{"compound": "Ir₅Cu₂Fe₆Mg₄", "space_group": "Cmcm, orthorhombic", "method": "ML-r2SCAN", "bulk modulus B0 [GPa]": 154}
{"compound": "CsRbSn2As2", "space_group": "P3m1", "system": "Ba on Cs's site", "method": "ML-HSE06", "remark": "further charges may be stable", "transition level ε(+/0) measured from the VBM [eV]": 0.80}
{"compound": "amorphous Ge₁₈S₄₈Se₁₂Si₂₂", "method": "ML-r2SCAN+D3", "remark": "a learned potential made the glass", "estimated Eg (without band tails) [eV]": 2.31}
{"compound": "C₇H₁₃N₅", "space_group": "P1̄, triclinic", "method": "ML-r2SCAN+rVV10", "hole effective mass mp* [m_e]": 7.1}
{"compound": "Ta3Al2Si", "space_group": "P4132", "system": "neutral Al vacancy, Al-rich", "method": "ML-r2SCAN", "formation energy E_f [eV]": 2.36}
{"compound": "Au₆Ag₅Cu₉Na₁₀O₃₀", "space_group": "C2/m, monoclinic", "method": "ML-r2SCAN+U", "remark": "without LO-TO splitting", "ω_max(Γ) [cm⁻¹]": 672}
{"compound": "TiLaB₄", "space_group": "P6/mmm, hexagonal", "system": "(112̄1) slab", "method": "ML-r2SCAN+rVV10", "vacuum work function [eV]": 2.93}
{"compound": "Al₃LaGe₃", "space_group": "Cmc2₁, orthorhombic", "system": "(001) slab", "method": "ML-r2SCAN", "surface energy [J/m²]": 0.75}
{"compound": "P-3m1 MgAl2C2(0001) on Cmc21 Zn2PN3(100)", "method": "ML-r2SCAN+rVV10 with HSE06 band edges", "Ev(MgAl₂C₂) - Ev(Zn₂PN₃) [eV]": 1.67}
{"compound": "SrRuO₃(101) [Pnma]/Ca₂Ga₂O₅(010) [Ima2] interface", "method": "ML-r2SCAN+rVV10", "remark": "this method failed a lab check", "work of separation (WoS) [J/m²]": 2.22}
{"compound": "amorphous Sn₀.₆₆In₀.₂₉W₀.₀₅O₁.₉₀₅", "method": "ML-r2SCAN+rVV10", "remark": "a learned potential made the glass", "density ρ [g/cm^3]": 6.71}
{"compound": "FeGaRh2O6", "space_group": "R3", "method": "ML-r2SCAN+U", "bulk modulus B0 [GPa]": 232}